Estimated by a model fitted to DFT

| Compound | Method | Remark | Work of separation [J/m²] |
|---|---|---|---|
| Fm-3m Rh(100) on C2/m Ni3Sn4(001) | ML-r2SCAN+rVV10 | - | 3.8 |
| Cr(110) deposited on Sr<sub>2</sub>GeSe<sub>4</sub>(100) | ML-r2SCAN+rVV10 | this method failed a lab check: work of separation | 1.4 |
| Pd<sub>3</sub>Te<sub>2</sub>(010) deposited on Ir<sub>2</sub>Si(100) | ML-r2SCAN+rVV10 | - | 3.1 |
| NbRu(101) deposited on Bi<sub>2</sub>Te<sub>3</sub>(0001) | ML-r2SCAN+rVV10 | this method failed a lab check: work of separation | 2 |
| Ni<sub>3</sub>Se<sub>2</sub>(10-11) deposited on PrN(100) | ML-r2SCAN+rVV10 | this method failed a lab check: work of separation | 1.1 |
| RhSi(110) deposited on CaAg(001) | ML-r2SCAN+rVV10 | - | 2.1 |
| TiAl<sub>3</sub>(001) deposited on LaTaO<sub>4</sub>(100) | ML-r2SCAN+rVV10 | this method failed a lab check: work of separation | 1.4 |
| LaSn<sub>3</sub>(110) deposited on Ca<sub>3</sub>AsN(100) | ML-r2SCAN+rVV10 | this method failed a lab check: work of separation | 1.6 |
| HoRh(110) deposited on YPtSb(110) | ML-r2SCAN+rVV10 | this method failed a lab check: work of separation | 2.6 |
| NiSi(001) deposited on Yb(111) | ML-r2SCAN+rVV10 | - | 2.8 |
| P63/mmc Mg(10-10) on Pnnm RuSb2(110) | ML-r2SCAN+rVV10 | this method failed a lab check: work of separation | 1.5 |
| Sb<sub>2</sub>Se<sub>3</sub>(101) deposited on TbN(100) | ML-r2SCAN+rVV10 | - | 0.5 |
| Pb(001)/YVO<sub>4</sub>(100) | ML-r2SCAN+rVV10 | this method failed a lab check: a work of adhesion's change between two substrates | 0.4 |
| PbCl<sub>2</sub>(100) deposited on PbSe(110) | ML-r2SCAN+rVV10 | - | 0.3 |
| Ta<sub>3</sub>N<sub>5</sub>(001) deposited on AgScSe<sub>2</sub>(0001) | ML-r2SCAN+rVV10 | - | 1.4 |
| YAg(111) deposited on Cd(0001) | ML-r2SCAN+rVV10 | - | 2 |
| P6/mmm NdGa2(10-12) on Fm-3m Ca(110) | ML-r2SCAN+rVV10 | - | 1.8 |
| Pd<sub>2</sub>B(010) deposited on LaTe(100) | ML-r2SCAN+rVV10 | - | 2.1 |
| YNi<sub>2</sub>(111) deposited on Zr<sub>3</sub>AlN(001) | ML-r2SCAN+rVV10 | - | 2.8 |
| SnSe(100) [Pnma] deposited on cubic CuI(110) | ML-r2SCAN+rVV10 | - | 0.2 |
| Cu(001)/rutile-type GeO<sub>2</sub>(110) | ML-r2SCAN+rVV10 | this method failed a lab check: a work of adhesion's change between two substrates | 1.5 |
| Ni(111) deposited on TiO(201) | ML-r2SCAN+rVV10 | - | 3.3 |
| SrIn<sub>2</sub>O<sub>4</sub>(100) deposited on YCuS<sub>2</sub>(100) | ML-r2SCAN+rVV10 | - | 1.2 |
| WC(10-10) deposited on Pd<sub>4</sub>Se(110) | ML-r2SCAN+rVV10 | - | 3.5 |
| P4/nmm CaHCl(001) on P-3m1 CaZn2P2(10-11) | ML-r2SCAN+rVV10 | - | 0.3 |
| Fm-3m DyH2(111) on Cc Ga2S3(010) | ML-r2SCAN+rVV10 | this method failed a lab check: work of separation | 1.1 |
| ZrTe(10-10) deposited on SrZnF<sub>4</sub>(101) | ML-r2SCAN+rVV10 | this method failed a lab check: work of separation | 0.3 |
| AgCd<sub>2</sub>GaS<sub>4</sub>(100) deposited on NaCl(110) | ML-r2SCAN+rVV10 | - | 0.4 |
| BaHI(001) deposited on MnF<sub>2</sub>(100) | ML-r2SCAN+rVV10 | - | 0.3 |
| Imm2 Cu2SnTe3(101) on P63/mmc Pt2Si3(0001) | ML-r2SCAN+rVV10 | - | 1.5 |
| Na(110) deposited on Sr<sub>3</sub>As<sub>4</sub>(010) | ML-r2SCAN+rVV10 | this method failed a lab check: work of separation | 0.5 |
| PtSe<sub>2</sub>(0001) deposited on RbTbSe<sub>2</sub>(10-11) | ML-r2SCAN+rVV10 | this method failed a lab check: work of separation | 0.3 |